A fitted model's guesses:

Q: What does ML-DFT (r2SCAN) give for Ba2VFe2Cu16As12 (space group C2)?
A: The formation energy is -0.25 eV/atom.

Q: What does ML-hybrid DFT (HSE06) give for amorphous As60Y31Sc9 oxynitride with 12% N (remark: a learned potential made the glass)?
A: The estimated energy gap including band tails is 4.13 eV.

Q: What does ML-r²SCAN+rVV10 give for Li2HgZnI4 (space group I-42m)?
A: The K0 is 17.1 GPa.

Task: estimate the ML-DFT (r2SCAN) result for NiTeSiSe4 (space group I-43m) (T = 300 K).
Answer: isotopically pure lattice thermal conductivity 2.22 W/(m·K)

Task: estimate the ML-r²SCAN+U+rVV10 result for K8Rb3Pu3NiF23 (space group P21/c).
Answer: shear modulus 15.4 GPa

Q: What does ML-HSE06 + spin-orbit coupling give for the junction between Ge0.25Si0.75 and Ge0.75Si0.25, coherently strained to (110)-oriented GaAs0.3125P0.6875 (remark: this method failed a lab check)?
A: The CBM of Si0.25Ge0.75 relative to Si0.75Ge0.25 is 0.10 eV.

Task: estimate the ML-r²SCAN+U result for CaCr(AsO4)2 (space group C2/m) (remark: without LO-TO splitting).
Answer: highest-frequency Γ mode without LO–TO splitting 937 cm⁻¹

Task: estimate the ML model of a dielectric-dependent hybrid + spin-orbit coupling result for the junction between LaSc0.75Al0.25O3 and LaLuO3, coherently strained to (001)-oriented PbZr0.5Hf0.5O3 (remark: this method failed a lab check).
Answer: VBM of LaAl0.25Sc0.75O3 relative to LaLuO3 -0.22 eV

Task: estimate the ML-DFT (r2SCAN) result for ZnTe (110) covered by Gd.
Answer: specific interfacial energy -2.42 J m-2

Task: estimate the ML-DFT (r2SCAN) result for a neutral Au vacancy (VAu) in Y4Sc6Zn20Au5 (space group P-4m2) (gold chemical potential at its upper limit).
Answer: formation energy 1.94 eV

Q: What does ML-r²SCAN+rVV10 give for the ZnSb2Se4 bilayer (remark: this method failed a lab check)?
A: The work of adhesion is 0.318 J m-2.

Task: estimate the ML-hybrid DFT (HSE06) result for Bi16H17ClGa2O3 (space group P-1).
Answer: estimated E_gap 0.47 eV